{"compound": "Hf2NI2", "space_group": "P-3c1", "method": "ML-r2SCAN+rVV10", "bulk modulus [GPa]": 49.9}
{"compound": "Sc2ZrMoO8", "space_group": "Cmmm", "method": "ML-r2SCAN", "bulk modulus [GPa]": 194}
{"compound": "barium calcium nitride Ba2CaN2", "space_group": "I4/mmm", "method": "ML-r2SCAN", "bulk modulus [GPa]": 48.4}
{"compound": "Ag2TeS3", "space_group": "Pmm2", "method": "ML-r2SCAN+rVV10", "bulk modulus [GPa]": 43.1}